Estimates, from a fitted model

# ML-estimated bandgap [eV]; ML-estimated atomic volume Ω [Å^3]; ML-estimated melting point [kelvin]; ML-estimated room-temperature thermal conductivity [W m⁻¹ K⁻¹]; ML-estimated formation enthalpy [eV/at.]
BiHoO8P2 (I41/amd) = 4.7 12.98 1569 2.49 -2.66
PPtS = 1.2 17.02 1334 8.5 -0.59
CrCsS6Se2 = 1.5 26.1 738 0.93 -0.53
Mg3AsO0.04N0.96 = 1.4 15.05 1733 4.55 -0.91
In2Bi3S7I = 1.6 25.4 1082 0.68 -0.50
Cr2O13Sb2Sn2W = 2.2 12.04 1476 2.52 -1.93
Ga1.92HgGe0.08Se4 = 1.9 25.2 1153 1.26 -0.60
Bi4Cl3NO4 = 2.6 18.70 897 0.82 -1.13